Calculated results with some random noise added

monoclinic HfO2 in P21/c, single Al atom replacing Hf paired with Ta substituting for Hf at nearest-neighbour distance; approximate HSE06 (remark: the host may rearrange around Al_Hf–Ta_Hf(+2); the host may rearrange around Al_Hf(+1)); Fermi-level-dependent binding energy at the host's own trapped hole's level -0.54 eV
Ti in P63/mmc, Co on Ti moving with a neighbouring V_Ti, hcp; approximate r2SCAN (remark: The search reached its limit of time before it had tried every likely hop, so a lower path is likelier than usual); migration energy (in all three dimensions) 1.11 eV
wurtzite AlN in P63mc, nearest-neighbour pair of Be substituting for Al and Li at a site normally held by Al; approximate HSE06; energy released by the reaction Be_Al(-1) + Li_Al(-2) → Be_Al–Li_Al(-3) -1.12 eV
monoclinic Ga2O3, Sn at a Ga site paired with the O vacancy; approximate HSE06 (remark: at or just beyond a band edge in HSE06); charge transition level (+1/-1) below the conduction band minimum -0.63 eV
wurtzite GaN, As_N substitutional defect directly beside the Be interstitial; approximate HSE06; pair binding energy at total charge +2 0.17 eV
alpha-Al2O3, complex of the Ca-on-Al substitution and the Ga-on-Al substitution at nearest-neighbour separation; approximate HSE06 (remark: some electrons of Ca_Al–Ga_Al(-3) may be the host's own; some electrons of Ga_Al(-2) may be the host's own); binding energy of the -3 complex -0.78 eV
diamond-cubic Ge, Si_Ge-H_i pair; approximate HSE06; binding energy in the neutral charge state 0.41 eV
BN in F-43m, +1 state of diffusing Cl interstitials, zinc-blende; approximate r2SCAN; migration barrier (in all three dimensions) 3.1 eV
wurtzite ZnO, N_O-Sn_Zn pair; approximate HSE06; binding energy (positive if they attract) (N_O(-1) + Sn_Zn(+2) → N_O–Sn_Zn(+1)) 2.03 eV
2H-MoS2 in P63/mmc, Re substituting for Mo with Cl at a site normally held by S as its nearest neighbour; approximate HSE06 (remark: the donor level of Re_Mo is probably too deep); neutral complex dissociation energy 0.43 eV
bixbyite In2O3, V_O vacancy beside a F atom occupying an O site; approximate HSE06; Fermi-level-dependent binding energy at mid-gap -0.9 eV
SnO2, +3 state of interstitially diffusing Sb, rutile; approximate r2SCAN; migration barrier (along [1 -1 0]) 1.51 eV
periclase (MgO), Al on the Mg site paired with Ti replacing a Mg atom; approximate HSE06; complex binding energy for total charge +3 -0.95 eV
La2O3 in P-3m1, fluorine hopping via vacancies, hexagonal, on O's site, paired with a vacancy of O, charge +1; approximate HSE06 (remark: At the highest saddle the closed shell isn't the lowest electronic state; In r2SCAN a state with 2 unpaired electrons is lower at the lowest form or the saddle, and no path was calculated in it); hopping barrier for long-range diffusion (within the (0 0 1) plane) 1.95 eV
bixbyite Sc2O3, Ru on interstitial sites [+2]; approximate HSE06 (remark: At the highest saddle the closed shell isn't the lowest electronic state; If the spin changes on the way, to 2 unpaired electrons, the barrier in r2SCAN could be as low as 3.01 eV; If the spin changes on the way, to 2 unpaired electrons, the barrier in HSE06 could be as low as 3.08 eV); migration barrier (in all three dimensions) 3.54 eV
C54 TiSi2, mobile interstitial B; approximate r2SCAN; migration barrier (along [1 1 0]) 1.62 eV
Cu, Au_Cu–V_Cu complex, fcc; approximate r2SCAN; migration enthalpy (in all three dimensions) 1.59 eV
4H-SiC, C_i-O_i complex; approximate HSE06; binding energy (positive if they attract) (C_i(+1) + O_i(0) → C_i–O_i(+1)) 2.58 eV
zinc-blende InP, 1NN complex of the S-on-P substitution with substitutional Sn on the In site; approximate HSE06; +2/0 charge-state transition energy above the VBM 0.4 eV
monoclinic ZrO2, Mg on the Zr sublattice next to the Ca_Zr substitutional defect; approximate HSE06 (remark: the host may rearrange around Ca_Zr–Mg_Zr(-1)); stabilization energy of the pair in Ca_Zr(-1) + Mg_Zr(0) → Ca_Zr–Mg_Zr(-1) 1.25 eV
Hf0.5Zr0.5O2 in hafnia's polar orthorhombic form, with Hf and Zr in alternate (001) planes, Al on Zr's site next to Sc on Hf's site; approximate HSE06 (remark: the host may rearrange around Al_Zr–Sc_Hf(0); Al_Zr–Sc_Hf can rearrange into a lower defect); transition level above valence band (0/-2) 1.79 eV
rutile GeO2 in P42/mnm, substitutional Al on the Ge sublattice next to interstitial H; approximate HSE06; fixed-charge binding energy (q = 0) -0.14 eV
HfSiO4 in I41/amd, Mo atom at an interstitial site, q = +2, zircon-type, unpaired electrons: 2; approximate r2SCAN; migration enthalpy (along [0 0 1]) 1.14 eV
crystalline InGaZnO4, with Ga and Zn ordered in rows, interstitial H immediately neighbouring one Zn atom in place of a host Ga atom; approximate HSE06; binding energy associated with Zn_Ga(0) + H_i(+1) → Zn_Ga–H_i(+1) 0.04 eV